Compound & Symmetry & Case & Method & Remark & Result \\
\hline
monoclinic KYAs$_{2}$O$_{7}$ & P2$_{1}$/c, #14 & - & ML-r2SCAN & - & estimated band gap 4.66 eV \\
Np(HF2)F2 & Cmcm & - & ML-HSE06 & - & estimated band gap 3.95 eV \\
Ti on 4H-SiC(000-1) & - & - & ML-r2SCAN with HSE06 band edges & this method failed a lab check & electron barrier 0.65 eV \\
Zr13Rh2 & P-1 & - & ML-r2SCAN & - & formation energy -0.19 eV/atom \\
rhombohedral CaSmSbTe & R3m, #160 & - & ML-r2SCAN+rVV10 & - & mean electron effective mass 0.31 m_e \\
MgAlAsSe & Pmn21 & Se vacancy, in the growth that favours it most & ML-r2SCAN+rVV10 with HSE06 band edges & further charges may be stable & formation energy with Fermi level in mid gap 2.12 eV \\
Sc2ZnB2 & P6_3/mmc, No. 194 & (20-21) face & ML-r2SCAN & - & work function 3.42 eV \\
monoclinic ZnWO$_{4}$ & - & Cr$_{Zn}$ & ML-HSE06 & further charges may be stable & transition level above valence band (0/-1) 4.34 eV \\